# Neural-network predictions for materials that may not exist

- crystalline Mo3Ru electrode on HfO2: ML-r2SCAN (remark: a learned potential made the glass) unrelaxed interfacial separation energy per unit area 2.66 J/m^2
- RuTe2 (Pnnm), N on Te's site: ML-HSE06 (remark: further charges may be stable) (-/0) CTL above the VBM 0.55 eV
- interface of PbTi0.5Ge0.5O3 with NaTa0.5Sb0.5O3 on GdScO3(001): an ML model of a dielectric-dependent hybrid + spin-orbit coupling (remark: this method failed a lab check) band offset VBM(PbTi0.5Ge0.5O3) − VBM(NaTa0.5Sb0.5O3) 1.37 eV
- glassy Ga0.67Zr0.33Ox: ML-r2SCAN+rVV10 (remark: a learned potential made the glass) formation energy -2.59 eV atom⁻¹
- Cs2UW3O12 (No. 10): ML-HSE06 predicted band gap E_g 0.07 eV
- glassy Ge0.58Te0.26Ga0.09Se0.07: ML-HSE06 (remark: a learned potential made the glass) predicted electronic band gap ignoring tail states 1.46 eV
- interface of β-Al0.75Ga1.25O3 with β-Al1.25In0.25Ga0.5O3 on β-Al1.25In0.25Ga0.5O3(010): an ML model of a dielectric-dependent hybrid + spin-orbit coupling (remark: this method failed a lab check) band offset VBM(β-Al0.75Ga1.25O3) − VBM(β-Al1.25In0.25Ga0.5O3) 0.17 eV
- Cr3Ni6Rh2 (No. 2): ML-r2SCAN predicted band gap E_g 0.00 eV
- crystalline Ti3Nb electrode on HfO2, with 2 interfacial O atoms per nm²: ML-r2SCAN (remark: a learned potential made the glass; this method failed a lab check) EWF 3.63 eV
- Sn (No. 141), zirconium dissolved at low concentration: ML-r2SCAN enthalpy of dissolution of the solute from its elemental form 0.24 eV
- LaCuS2 (P3m1): ML-GW (G0W0 from HSE06) predicted band gap E_g 2.58 eV
- Ho2HfGeO8 (No. 123): ML-HSE06 (remark: 4f levels left out) predicted band gap E_g 3.15 eV
- Be3Ga2As4 (10-1) (No. 15): ML-r2SCAN E_vac − E_VBM 4.95 eV
- LuMo5ReSe2S6 (No. 1), neutral V_Re, under rhenium-rich conditions: ML-r2SCAN defect formation energy 2.69 eV
- C8H5Br3FNO (No. 2): ML-HSE06 predicted band gap E_g 4.02 eV
- InAl3N4 (Cm), In vacancy: ML-HSE06 (remark: further charges may be stable) (-/0) CTL above the VBM 1.67 eV
- C4H6F4Li2N2O11S4 (No. 2): ML-G0W0 with spin-orbit coupling predicted band gap E_g 9.58 eV
- Th9Nb3Cr2C14 (No. 221): ML-r2SCAN+rVV10 formation enthalpy -0.41 eV atom⁻¹
- glassy Ga0.82Ta0.18Ox: ML-r2SCAN (remark: a learned potential made the glass) predicted E_gap (incl. tail states) 3.49 eV
- Sr5Si3 on top of AlN(000-1): ML-r2SCAN with HSE06 band edges (remark: this method failed a lab check) barrier height Φ_Bn 3.19 eV
- AlSeI (No. 29): ML-HSE06+D3 predicted band gap E_g 3.68 eV
- Ag(111) on B-ended Mo2B(001) (CuAl2 structure): ML-r2SCAN+rVV10 (remark: this method failed a lab check) work of interfacial separation per unit area 2.44 J/m^2
- Sc2Mg7N (P-3m1), (0001) surface: ML-r2SCAN adsorption energy E_ads of O at the r2SCAN level -1.92 eV
- Cmcm BaPd(010) on Fm-3m ZrN(100): ML-r2SCAN+rVV10 (remark: this method failed a lab check) interface separation energy 0.79 J/m^2